# A fitted model's guesses for possibly hypothetical materials

When Tl8CdTc4H14S8O14 (P21) is calculated with ML-r²SCAN+rVV10 shifted to the HSE06 gap, the onset of direct absorption at 10 per μm is 3.22 eV.
We ran ML-r²SCAN shifted to the HSE06 gap + spin-orbit coupling on K6Na2SrHg3Po5 (P21/c) and found that its onset of direct absorption at 10 per μm is 1.71 eV.
When As4N3Cl11 (R3, No. 146) is calculated with ML-r²SCAN+rVV10 shifted to the HSE06 gap, the onset of direct absorption at 10 per μm is 4.11 eV.
When K3LiP2O7 (C2221) is calculated with ML-r²SCAN shifted to the HSE06 gap, the onset of direct absorption at 10 per μm is 8.75 eV.
We ran ML-r²SCAN shifted to the HSE06 gap on CuUF7 (P21) and found that its onset of direct absorption at 10 per μm is 3.66 eV.
We ran ML-r²SCAN+U shifted to the HSE06 gap on KNi2CoO6 (P1) and found that its onset of direct absorption at 10 per μm is 2.83 eV.
We ran ML-r²SCAN+U shifted to the HSE06 gap on chromium dioxide (Cmcm, No. 63) and found that its onset of direct absorption at 10 per μm is 2.36 eV.
We ran ML-r²SCAN+U shifted to the HSE06 gap on MnInPuF6 (C2) and found that its onset of direct absorption at 10 per μm is 5.06 eV.
We ran ML-r²SCAN+U shifted to the HSE06 gap on CaMg14CoO16 (P4/mmm, No. 123) and found that its onset of direct absorption at 10 per μm is 6.26 eV.
When Ca2PtO4 (Pbam, No. 55) is calculated with ML-r²SCAN shifted to the HSE06 gap, the onset of direct absorption at 10 per μm is 4.17 eV.
When Cs2UI2Br4 (I4/mmm) is calculated with ML-r²SCAN+U+rVV10 shifted to the HSE06 gap, the onset of direct absorption at 10 per μm is 4.39 eV.
We ran ML-r²SCAN shifted to the HSE06 gap on RbP3O8 (P-3, No. 147) and found that its onset of direct absorption at 10 per μm is 8.94 eV.
When LiV13O33 (C2/m, No. 12) is calculated with ML-r²SCAN shifted to the HSE06 gap, the onset of direct absorption at 10 per μm is 3.03 eV.
We ran ML-r²SCAN shifted to the HSE06 gap on SrBa3F8 (Pm-3m) and found that its onset of direct absorption at 10 per μm is 9.45 eV.
We ran ML-r²SCAN+rVV10 shifted to the HSE06 gap on Rb2LiGaSb2 (Ibam, No. 72) and found that its onset of direct absorption at 10 per μm is 2.01 eV.
When Cs4PbF6 (R-3c, No. 167) is calculated with ML-r²SCAN shifted to the HSE06 gap, the onset of direct absorption at 10 per μm is 6.26 eV.